Predictions of a model fitted to DFT for possibly hypothetical materials (not calculations).

When the interface of Al₀.₉₃₇₅In₀.₀₆₂₅As with Zn₀.₉₃₇₅Mg₀.₀₆₂₅Se on GaAs(001) is calculated with ML-HSE06 + SOC (remark: this method failed a lab check), the hole barrier from the first layer into the second is 0.57 eV.
We ran ML-r2SCAN on Ni5S8 in C2/m and found that its mean linear thermal expansion at 300 K is 10.1 ppm/K.
When a-Ge₁₅Sb₃₅Te₂₂Se₂₈ (at.%) is calculated with ML-r2SCAN+rVV10 (remark: a learned potential made the glass), the density is 5.46 g/cm³.
When amorphous La47Ni29Se13W11 oxide is calculated with ML-r2SCAN+rVV10 (remark: a learned potential made the glass), the Young's modulus is 70 GPa.
We ran ML-r2SCAN+rVV10 on the (101̄) facet of Fr6 S7 in P2₁/m and found that its surface energy is 0.24 J/m².
We ran ML-r2SCAN+U on the (110) facet of elpasolite Rb₂KFeF₆ (from the bulk band edges) and found that its ionization energy is 7.30 eV.
We ran ML-r2SCAN on the (113) facet of Ba1 Si12 Y4 in P4/mmm and found that its work function is 3.75 eV.
We ran ML-r2SCAN with HSE06's shift on a-Al₄₁Y₁₅Se₄₄ (at.%) (remark: a learned potential made the glass; this method failed a lab check) and found that its predicted Tauc gap is 2.70 eV.
When Ge1 Se1 Te3 Y2 in R3m is calculated with ML-r2SCAN, the formation energy is -1.26 eV per atom.
When a cubic Rb₂O(111)/cubic Cu₂O(110) junction is calculated with ML-r2SCAN+rVV10 with HSE06 band edges, the valence offset (film less substrate) is -0.10 eV.
When monolayer BiOI on Sn(100) is calculated with ML-r2SCAN+rVV10 with HSE06 band edges (remark: this method failed a lab check), the electron barrier is -0.34 eV.
When a vanadium-on-Ge substitution in As4 Be1 Ge2 Mg1 in I4̄ (under the most favorable growth conditions for the defect) is calculated with ML-r2SCAN+rVV10 with HSE06 band edges (remark: further charges may be stable), the formation energy with Fermi level in mid gap is 1.31 eV.